A fitted model's guesses for materials that may not exist (not calculations)

LiSc3Se4 (C222) by ML-DFT-HSE06 → predicted E_gap 0.00 eV
Ba2SnSbP (P21/m), Sb on Ba's site by ML-r²SCAN+rVV10 with HSE06 band edges (remark: further charges may be stable) → (0/+) donor level above the valence band 0.54 eV
MnGdSc4O8(011) slab (Pmn2_1) by ML-DFT-r2SCAN → surface energy 1.28 J m-2
Pt2Si(100)/Sb2Te3(0001) interface by ML-r²SCAN+rVV10 with HSE06 band edges (remark: this method failed a lab check) → n-type Schottky barrier -0.14 eV
Cs2Li3I5(010) slab (C2/m) by ML-r²SCAN+rVV10 → surface energy 0.21 J m-2
La3Ir4B4(101) slab (I4/mmm) by ML-r²SCAN+rVV10 → surface energy 1.82 J m-2
Sn(100) grown on AlSb(110) by ML-r²SCAN+rVV10 (remark: this method failed a lab check) → work of interfacial separation 0.68 J m-2
Nb5Si3(110) grown on NdGa2(10-11) by ML-r²SCAN+rVV10 (remark: this method failed a lab check) → work of interfacial separation 2.94 J m-2